Estimates for ideal, clean interfaces

surrogate r²SCAN+rVV10 gives P42/n Zr3Si(110) on P63/mcm Zr5Ge3(10-10) a work of separation of 3.69 J/m².

surrogate r²SCAN+rVV10 predicts that CdSiAs2(101) (I-42d) grown on LiAlSi(110) (F-43m) has a work of separation of 0.88 J/m².

surrogate r²SCAN+rVV10 predicts that F-43m ZnTe(100) on F-43m LiAlSi(110) has a work of separation of 0.68 J/m².

surrogate r²SCAN+rVV10 predicts that BaAg2(112) (Imma) grown on Dy2O3(110) (Ia-3) (remark: this method failed a lab check: work of separation) has a work of separation of 1.17 J/m².

surrogate r²SCAN+rVV10 predicts that P213 FeSi(100) on Fm-3m CaSe(100) has a work of separation of 1.67 J/m².

surrogate r²SCAN+rVV10 predicts that Ni(111) on W5Si3-structured W5Si3(101) (remark: this method has passed no lab check, and failed one on pairs that react) has a work of separation of 4.36 J/m².

surrogate r²SCAN+rVV10 predicts that Li(110) (Im-3m) grown on Ho(0001) (P6_3/mmc) has a work of separation of 1.53 J/m².

surrogate r²SCAN+rVV10 gives P63/mmc AlTi4N3(0001) on Pm-3m FeCo(110) a work of separation of 5.15 J/m².

surrogate r²SCAN+rVV10 gives I4/mmm In(110) on R-3m CuCrO2(01-12) (remark: this method failed a lab check: work of separation) a work of separation of 0.77 J/m².

surrogate r²SCAN+rVV10 gives TaNi3(001) (Pmmn) grown on Ca2AsI(0001) (R-3m) (remark: this method failed a lab check: work of separation) a work of separation of 0.6 J/m².

surrogate r²SCAN+rVV10 gives P-62m Pt2Ge(10-10) on Pm-3n V3Sn(100) a work of separation of 4.28 J/m².

surrogate r²SCAN+rVV10 gives Sc5Ge3(0001) (P6_3/mcm) grown on ZnSe(111)A (F-43m) (remark: this method failed a lab check: work of separation) a work of separation of 2.17 J/m².

surrogate r²SCAN+rVV10 predicts that Ag(111) on HfGeO4(112) (scheelite structure) (remark: this method failed a lab check: a work of adhesion's change between two substrates) has a work of separation of 1.13 J/m².

surrogate r²SCAN+rVV10 gives I-4 Ni3P(101) on Pm-3m LaSn3(110) a work of separation of 2.18 J/m².

surrogate r²SCAN+rVV10 predicts that SrGa4(103) (I4/mmm) grown on YZn(111) (Pm-3m) has a work of separation of 2.01 J/m².

surrogate r²SCAN+rVV10 predicts that W(111) (Pm-3n) grown on La2O2Se(0001) (P-3m1) (remark: this method failed a lab check: work of separation) has a work of separation of 2.8 J/m².

surrogate r²SCAN+rVV10 gives V8N(100) (P4_2/mnm) grown on SnTe(100) (Fm-3m) (remark: this method failed a lab check: work of separation) a work of separation of 2.78 J/m².

surrogate r²SCAN+rVV10 predicts that Fm-3m NdTe(100) on Fm-3m Al(100) has a work of separation of 1.23 J/m².

surrogate r²SCAN+rVV10 gives LaPb3(111) (Pm-3m) grown on Al(100) (Fm-3m) a work of separation of 1.36 J/m².

surrogate r²SCAN+rVV10 predicts that TiRe(110) (Pm-3m) grown on In(101) (I4/mmm) has a work of separation of 3.05 J/m².

surrogate r²SCAN+rVV10 gives Pt(111) on Ti-terminated Mn5Si3-structured Ti5Si3(10−11) (remark: this method has passed no lab check, and failed one on pairs that react) a work of separation of 5.42 J/m².

surrogate r²SCAN+rVV10 gives Na(110) on TiSi-ended Ti5Si3(10−11) (Mn5Si3 structure) (remark: this method has passed no lab check, and failed one on pairs that react) a work of separation of 1.18 J/m².

surrogate r²SCAN+rVV10 predicts that ZrNi3(0001) (P6_3/mmc) grown on YNiSb(100) (F-43m) (remark: this method failed a lab check: work of separation) has a work of separation of 2.64 J/m².

surrogate r²SCAN+rVV10 gives Ru(10-10) (P6_3/mmc) grown on PtSi(100) (Pnma) a work of separation of 4.17 J/m².

surrogate r²SCAN+rVV10 predicts that Pt3Sn(111) on Co-terminated FeSi-structured CoSi(111) (remark: this method has passed no lab check, and failed one on pairs that react) has a work of separation of 3.07 J/m².

surrogate r²SCAN+rVV10 gives MgF2(100) (P4_2/mnm) grown on CaMgC2O6(10-14) (R-3) a work of separation of 0.86 J/m².

surrogate r²SCAN+rVV10 gives AuZn(111) (Pm-3m) grown on Ag4SiO4(101) (P4_2/n) (remark: this method failed a lab check: work of separation) a work of separation of 2.11 J/m².

surrogate r²SCAN+rVV10 gives NbN(10-11) (P-6m2) grown on AgBr(110) (Fm-3m) (remark: this method failed a lab check: work of separation) a work of separation of 2.28 J/m².

surrogate r²SCAN+rVV10 predicts that W(100) (Im-3m) grown on ZrO2(001) (P4_2/nmc) (remark: this method failed a lab check: work of separation) has a work of separation of 2.77 J/m².

surrogate r²SCAN+rVV10 predicts that NiSi2(111) (Fm-3m) grown on MgGeN2(100) (Pna2_1) (remark: this method failed a lab check: work of separation) has a work of separation of 2.24 J/m².

surrogate r²SCAN+rVV10 predicts that SrZrO3(100) (Pm-3m) grown on KMgH3(100) (Pm-3m) has a work of separation of 0.86 J/m².

surrogate r²SCAN+rVV10 gives CaSnO3(0001) (R-3) grown on Co3O4(111) (Fd-3m) a work of separation of 1.82 J/m².